Estimated by a model fitted to DFT

| Crystal | Symmetry | Case | Functional | Remark | Result |
|---|---|---|---|---|---|
| ordered Hf0.5Zr0.5O2 | Pc | Hf-site Sc neighboring Hf-site La, chemically ordered alloy | ML-estimated HSE | shallow levels aren't counted | ε(0/−2) − Ev 1.28 eV |
| 3C-SiC | F-43m | Au on Si's site next to P on Si's site | surrogate HSE | - | pairing energy (positive = bound) for Au_Si⁰ + P_Si⁺¹ -> (Au_Si-P_Si)⁺¹ 0.22 eV |
| monoclinic HfO2 | P21/c | vacancy-mediated N diffusion on the O sublattice, charge state +1 | ML-r²SCAN | - | migration barrier 2.24 eV |
| GaN | - | Ga self-interstitial neighboring Ga-site Zr | ML-estimated HSE | - | pairing energy (positive = bound) for p-type limit, EF = Ev -0.98 eV |